Estimated by a model fitted to DFT

- P63/mmc Nb2AlC(10-10) on Pm-3m HoRh(110): estimated r²SCAN+rVV10 interface separation energy 2.54 J/m²